# Output of a DFT surrogate (not simulated directly)

When In3Ni4Rh2 (C2/m, No. 12) is calculated with ML-r2SCAN meta-GGA, the plasma frequency ωp is 3.68 eV. When Bi7O18Y3 (Cm, No. 8) is calculated with ML-r2SCAN meta-GGA, the predicted VBM–CBM gap is 1.31 eV. When AgCs2SbTe4 (Fddd, No. 70) is calculated with ML-r2SCAN+rVV10, the K0 is 14.4 GPa. We ran ML-r2SCAN meta-GGA on the (102) surface of AlKS4Sn (I-4, No. 82) and found that its surface energy per unit area is 0.39 J/m^2. When Cl5Cs2FOs (I4mm, No. 107) is calculated with ML-r2SCAN+rVV10, the electron effective mass m* is 29 m_e. We ran ML-HSE06 hybrid DFT on the (10-1) surface of AlCa3S8ScSi (P2_1/m, No. 11) (from the bulk band edges) and found that its VBM depth below vacuum is 5.95 eV. We ran ML-r2SCAN meta-GGA on the (100) surface of As7Ti9 (P-1, No. 2) and found that its surface energy per unit area is 1.19 J/m^2. We ran ML-HSE06 hybrid DFT on the (100) surface of Zn3P2S8 (P-4n2) (from the bulk band edges) and found that its VBM depth below vacuum is 6.87 eV.